Surrogate-model predictions

- rutile GeO2 (space group P42/mnm), As on O's site next to C on O's site: ML-HSE06 E$_b$ (energy cost of separating the pair) for As$_{O}$[0] + C$_{O}$[0] -> (As$_{O}$-C$_{O}$)[0] 2.14 eV
- wurtzite ZnO (space group P63mc), N on O's site next to Ta on Zn's site: estimated HSE06 E$_b$ (energy cost of separating the pair) for N$_{O}$[1−] + Ta$_{Zn}$[3+] -> (N$_{O}$-Ta$_{Zn}$)[2+] 2.22 eV
- gallium mononitride, pair made of a Li interstitial and a H interstitial: surrogate HSE06 E$_b$ (energy cost of separating the pair) for H$_{i}$[1+] + Li$_{i}$[1+] -> (H$_{i}$-Li$_{i}$)[2+] -0.23 eV
- HfO2 (space group Pca21), Mo on Hf's site next to Nb on Hf's site: ML-estimated HSE06 E$_b$ (energy cost of separating the pair) for Mo$_{Hf}$[2−] + Nb$_{Hf}$[1−] -> (Mo$_{Hf}$-Nb$_{Hf}$)[3−] 0.1 eV
- indium gallium zinc oxide (space group P2/m, #10), pair made of W substituting for In and La substituting for In, ordered alloy phase: ML-predicted HSE06 E$_b$ (energy cost of separating the pair) for La$_{In}$[0] + W$_{In}$[2+] -> (La$_{In}$-W$_{In}$)[2+] 0.19 eV
- theta-aluminium oxide, pair made of Mg substituting for Al and C substituting for O: ML-predicted HSE06 E$_b$ (energy cost of separating the pair) for Fermi energy at the conduction band edge -1.16 eV
- 3C-carborundum, pair made of In substituting for Si and Ga substituting for C: ML-estimated HSE06 E$_b$ (energy cost of separating the pair) for Ga$_{C}$[1+] + In$_{Si}$[1−] -> (Ga$_{C}$-In$_{Si}$)[0] 1 eV
- C (space group Fd-3m), Be on C's site next to Pd on C's site: surrogate HSE06 E$_b$ (energy cost of separating the pair) for Be$_{C}$[1+] + Pd$_{C}$[1+] -> (Be$_{C}$-Pd$_{C}$)[2+] 6.05 eV
- germanium, pair made of a Ni interstitial and a substitutional In atom: ML-HSE06 E$_b$ (energy cost of separating the pair) for Fermi energy at the conduction band edge 0.08 eV
- zinc monoselenide, pair made of Si substituting for Zn and Mg substituting for Zn: surrogate HSE06 E$_b$ (energy cost of separating the pair) for Mg$_{Zn}$[0] + Si$_{Zn}$[2+] -> (Mg$_{Zn}$-Si$_{Zn}$)[2+] 0.11 eV
- cadmium(II) telluride, pair made of a Cd-site vacancy and Hf substituting for Cd: ML-estimated HSE06 E$_b$ (energy cost of separating the pair) for Hf$_{Cd}$[2+] + V$_{Cd}$[0] -> (Hf$_{Cd}$-V$_{Cd}$)[2+] 0.31 eV
- ordered Hf$_{0.5}$Zr$_{0.5}$O$_2$ (space group Pc, #7), pair made of Te substituting for O and Al substituting for Zr, ordered alloy phase: ML-predicted HSE06 E$_b$ (energy cost of separating the pair) for neutral defects 2.33 eV